## Ta(110) coating on LiTaO₃(112̄0) (lithium niobate type)
ML-r2SCAN+rVV10 with HSE06 band edges results
Schottky barrier height for electrons: 1.08 eV

## Ba(110) coating on AlPO₄(101̄2) (berlinite type)
ML-r2SCAN+rVV10 with HSE06 band edges results
Schottky barrier height for electrons: 1.61 eV

## Cu₃Au(111) coating on HfO₂(100) (polar orthorhombic hafnia structure)
ML-r2SCAN+rVV10 with HSE06 band edges results
Schottky barrier height for electrons: 1.94 eV

## Ag(111) coating on BaWO₄(101) (scheelite type)
ML-r2SCAN+rVV10 with HSE06 band edges results
Schottky barrier height for electrons: 2.99 eV

## Cd(0001) coating on LaPO₄(010) (monazite type)
ML-r2SCAN+rVV10 with HSE06 band edges results
Schottky barrier height for electrons: 3.21 eV

## Pt₃Sn(111) coating on Ta₂O₅(111) (B-type pentoxide type)
ML-r2SCAN+rVV10 with HSE06 band edges results
Schottky barrier height for electrons: 1.54 eV

## Pt(111) coating on Y₂O₃(110) (bixbyite type)
ML-r2SCAN+rVV10 with HSE06 band edges results
Schottky barrier height for electrons: 3.10 eV

## TiAl(101) coating on CaWO₄(001) (scheelite type)
ML-r2SCAN+rVV10 with HSE06 band edges results
Schottky barrier height for electrons: 0.98 eV